According to ML-r²SCAN, a Ni₃Cu/a-HfO₂ gate stack (remark: a learned potential made the glass; this method failed a lab check) has an effective work function (EWF) of 4.24 eV.